- rhombohedral CsYbS₂ in R-3m, #166, at 300 K: ML-r2SCAN κ_lat (grain size 100 nm) 3.46 W/(m K)
- Ta4I9Cl3O4 in C2221, at 300 K: ML-r²SCAN+rVV10 κ_lat (grain size 100 nm) 1.27 W/(m K)
- monoclinic BaSrLa₄O₈ in P2₁/c, #14, at 300 K: ML-r2SCAN κ_lat (grain size 100 nm) 1.67 W/(m K)
- TaScO2(O2) in Cm, at 300 K: ML-r2SCAN κ_lat (grain size 100 nm) 4.8 W/(m K)